{"formula": "TlCu4Te3", "sg": "P4/mmm", "xc": "ML-PBEsol", "K_0 [GPa]": 44.1}
{"formula": "La2OCl3 (11-3) surface", "sg": "C2/m, No. 12", "xc": "an ML model of the study of adsorption in HSE06+D4 (starting from r2SCAN's structures)", "O* adsorption energy ΔE_ads (hybrid DFT, HSE06+D4) [eV]": -1.16}
{"formula": "Al3Sb on amorphous SiO2", "xc": "ML-r²SCAN", "remark": "a learned potential made the glass", "unrelaxed W_ad [J/m²]": 0.51}
{"formula": "Hg0.5625Zn0.4375S0.5Se0.5/Al0.6875Ga0.3125As on GaAs(001)", "xc": "ML-HSE06 with spin–orbit coupling", "remark": "this method failed a lab check", "barrier height for electrons going from Hg0.5625Zn0.4375S0.5Se0.5 to Al0.6875Ga0.3125As [eV]": 1.27}
{"formula": "tetragonal NbP(001) on an orthorhombic NdGaO3(001) substrate", "xc": "ML-r2SCAN+rVV10 with HSE06 band edges", "remark": "this method failed a lab check; 4f levels left out", "barrier height Φ_Bn [eV]": 1.92}
{"formula": "amorphous Se11As9In80", "xc": "ML-r2SCAN+rVV10", "remark": "a learned potential made the glass", "elastic modulus (E) [GPa]": 40.6}
{"formula": "MgGa2SnN4", "sg": "I-42m", "case": "N vacancy", "xc": "ML-HSE06", "remark": "further charges may be stable", "E(0/1-) - E_VBM [eV]": 2.70}
{"formula": "junction between β-(AlxGa1−x)2O3 (x = 0.375) and β-Al1.25In0.5Ga0.25O3, strained to β-AlGaO3 (010)", "xc": "an ML model of a dielectric-dependent hybrid with spin–orbit coupling", "remark": "this method failed a lab check", "barrier height for holes going from β-Al0.75Ga1.25O3 to β-Al1.25In0.5Ga0.25O3 [eV]": 0.11}